Rough figures, taken from calculations and perturbed at random

Crystal; Space group; System; Theory; Remark; Result
quartz-type GeO2; -; N on O's site next to N on O's site; approximate HSE06; -; binding energy (positive if they attract) (N_O(-1) + N_O(-1) → N_O–N_O(-2)) -0.48 eV
α-Ge; -; In on Ge's site next to N on Ge's site; approximate HSE06; -; pair binding energy for a Fermi level at the conduction band's bottom 1.09 eV
m-ZrO2; -; Ca on Zr's site next to Sc on Zr's site; approximate HSE06; "the host may rearrange around Ca_Zr–Sc_Zr(-1); the host may rearrange around Ca_Zr(0)"; energy gain upon Ca_Zr(0) + Sc_Zr(-1) → Ca_Zr–Sc_Zr(-1) 0.58 eV
zinc-blende GaAs; F-43m; nearest-neighbor pair of N at an As site and substitutional C on the As sublattice; approximate HSE06; -; binding energy in the neutral charge state -0.26 eV
monoclinic HfO2; -; Lu_Hf-Ta_Hf pair; approximate HSE06; -; binding energy of the complex formed via Lu_Hf(-1) + Ta_Hf(0) → Lu_Hf–Ta_Hf(-1) -0.2 eV
Cu2O; Pn-3m; Zn on Cu's site next to a vacancy of O; approximate HSE06; -; binding energy evaluated at the valence band's top 0.26 eV
β-Si3N4; P63/m; Hf-on-Si substitution in the first coordination shell of B on the Si sublattice; approximate HSE06; -; binding energy (Fermi level at the valence band's top) 0.63 eV
zinc-blende AlAs; -; 1NN complex of Be at a site normally held by Al with the V_Al defect; approximate HSE06; "the host may rearrange around Be_Al–v_Al(0); Be_Al–v_Al can rearrange into a lower defect; v_Al(+1) can rearrange into a lower defect; v_Al can rearrange into a lower defect"; binding energy of the complex formed via Be_Al(-1) + v_Al(+1) → Be_Al–v_Al(0) 1.13 eV